Approximate values: calculated results with some random noise added.

Result for a bilayer with PtSeTe on top of HfSSe (remark: unreliable, as it has next to no gap), approximate r2SCAN+rVV10 with HSE06 band edges level, CBM of the top layer relative to the bottom layer: 0.84 eV.
For Bi2Te2Se on GaTe, approximate r2SCAN+rVV10 with HSE06 band edges gives the CBM of the top layer relative to the bottom layer as -1.4 eV.
[approximate r2SCAN+rVV10 with HSE06 band edges] The CBM of the top layer relative to the bottom layer for a bilayer with MgI2 on top of TiNBr is about 2.69 eV.
According to approximate r2SCAN+rVV10 with HSE06 band edges, the CBM of the top layer relative to the bottom layer for a bilayer with ZrS2 on top of MoxW1−xSe2 (x = 0.5) equals about -1.3 eV.
Based on approximate r2SCAN+rVV10 with HSE06 band edges, the CBM of the top layer relative to the bottom layer for PtSe2 on ZnPS3 is estimated at about -0.79 eV.
The value we adopt for the approximate r2SCAN+rVV10 with HSE06 band edges CBM of the top layer relative to the bottom layer of LaOCl on SiH is 0.66 eV.
Going by approximate r2SCAN+rVV10 with HSE06 band edges, the CBM of the top layer relative to the bottom layer for a bilayer with GaTe on top of MoxW1−xS2 (x = 0.75) should be about 0.7 eV.
For a bilayer with PbFI on top of PbI2, approximate r2SCAN+rVV10 with HSE06 band edges gives the CBM of the top layer relative to the bottom layer as 0.66 eV.
Next is a bilayer with Sb2Te3 on top of MgPSe3, where approximate r2SCAN+rVV10 with HSE06 band edges puts the CBM of the top layer relative to the bottom layer at -0.98 eV.
If approximate r2SCAN+rVV10 with HSE06 band edges is used for a bilayer with MoTeSe on top of CdPSe3, the resulting CBM of the top layer relative to the bottom layer is -0.12 eV.
Approximate r2SCAN+rVV10 with HSE06 band edges | GeSe on WSe2 | CBM of the top layer relative to the bottom layer | 0.5 eV
What does approximate r2SCAN+rVV10 with HSE06 band edges give for the CBM of the top layer relative to the bottom layer of a bilayer with PtTeSe on top of MoxW1−xS2 (x = 0.75)? about -0.7 eV.
According to approximate r2SCAN+rVV10 with HSE06 band edges, the CBM of the top layer relative to the bottom layer for a bilayer with MoTeSe on top of MoxW1−xSe2 (x = 0.25) equals -0.68 eV.
Using approximate r2SCAN+rVV10 with HSE06 band edges, we find that the CBM of the top layer relative to the bottom layer for a bilayer with PtTeSe on top of WTeSe is about -0.3 eV.
With the approximate r2SCAN+rVV10 with HSE06 band edges functional, the CBM of the top layer relative to the bottom layer for a bilayer with BiOBr on top of MgAl2Se4 works out to -1.5 eV.
The CBM of the top layer relative to the bottom layer obtained with approximate r2SCAN+rVV10 with HSE06 band edges for a bilayer with HfSe2 on top of WTeS is -0.35 eV.
Using approximate r2SCAN+rVV10 with HSE06 band edges, we find that the CBM of the top layer relative to the bottom layer for MgBr2 on Mo0.25W0.75Se2 is about 2.04 eV.
